Surrogate-model predictions

At the ML-estimated r²SCAN+rVV10 level, P63/mmc Co(10-10) on Fm-3m NbC(100) shows a work of separation per unit area of 2.86 J/m^2.

At the ML-estimated r²SCAN+rVV10 level, Ca(001) on N-ended Ti3AlN(111) (antiperovskite structure) (remark: this method has passed no lab check, and failed one on pairs that react) shows an interface separation energy of 2.03 J/m^2.

According to ML-estimated r²SCAN+rVV10, the hexagonal C(0001)/rhombohedral MgAl₂Se₄(0001) interface (remark: this method failed a lab check: work of separation) has a work of separation per unit area of 0.26 J/m^2.

At the ML-estimated r²SCAN+rVV10 level, Pd(001) on Mo-ended Mo3Si(001) (A15 structure) (remark: this method has passed no lab check, and failed one on pairs that react) shows an interface separation energy of 4.42 J/m^2.

At the ML-estimated r²SCAN+rVV10 level, the monoclinic HfTe₃(001)/C49 ZrSi₂(001) interface shows a work of separation per unit area of 0.77 J/m^2.

At the ML-estimated r²SCAN+rVV10 level, the anti-ThCr2Si2-type Gd₂BiO₂(103)/rhombohedral NaScO₂(101̄4) interface (remark: this method failed a lab check: work of separation) shows a work of separation per unit area of 0.87 J/m^2.

According to ML-estimated r²SCAN+rVV10, the tetragonal SrNb₄O₆(001)/tetragonal TeO₂(101) interface (remark: this method failed a lab check: work of separation) has a work of separation per unit area of 1.47 J/m^2.

According to ML-estimated r²SCAN+rVV10, the tetragonal ZnSnP₂(110)/tetragonal SrO₂(001) interface has a work of separation per unit area of 0.61 J/m^2.

According to ML-estimated r²SCAN+rVV10, the rhombohedral CaPdF₆(011̄2)/monoclinic Nb₂O₅(100) interface has a work of separation per unit area of 0.86 J/m^2.

According to ML-estimated r²SCAN+rVV10, the fcc Cu(110)/orthorhombic Pd₂B(101) interface has a work of separation per unit area of 3.11 J/m^2.

According to ML-estimated r²SCAN+rVV10, the cubic KBr(110)/tetragonal CaHCl(001) interface has a work of separation per unit area of 0.22 J/m^2.

According to ML-estimated r²SCAN+rVV10, P213 CoSi(100) on I41md NbP(101) has a work of separation per unit area of 3.24 J/m^2.

According to ML-estimated r²SCAN+rVV10, the hexagonal WSe₂(0001)/cubic Ca₃BiN(110) interface has a work of separation per unit area of 0.57 J/m^2.

At the ML-estimated r²SCAN+rVV10 level, Pt(111) on Si2N2O(110) (sinoite structure) (remark: this method failed its lab check) shows an interface separation energy of 1.93 J/m^2.

At the ML-estimated r²SCAN+rVV10 level, the orthorhombic PdGe(011)/cubic TlBr(100) interface (remark: this method failed a lab check: work of separation) shows a work of separation per unit area of 0.49 J/m^2.

At the ML-estimated r²SCAN+rVV10 level, Pnma SrH2(100) on P63mc CdS(10-10) shows a work of separation per unit area of 0.95 J/m^2.